Estimates from a network trained on simulations for real and hypothetical materials (not simulated directly):

crystal & space group & system & theory & remark & result \\
\hline
Ir & P63/mmc & dilute F solute on Ir's site & ML-r2SCAN+rVV10 & - & heat of solution from its element 1.3 eV \\
CaZn7Si4Sn4N16 & I-4 & - & ML-r2SCAN meta-GGA & - & mean lattice thermal conductivity with one isotope of each element at 300 K by the Boltzmann equation in r2SCAN 20 W/(m K) \\
tetragonal AgCuGa$_2$Se$_4$ & No. 82 & - & ML-r2SCAN meta-GGA & - & mean lattice thermal conductivity with one isotope of each element at 300 K by the Boltzmann equation in r2SCAN 2.1 W/(m K) \\
crystalline AuAl on ZrO$_2$, with 2 O/nm² at the interface & - & - & ML-r2SCAN meta-GGA & a learned potential made the glass & unrelaxed work of separation 3.1 J/m² \\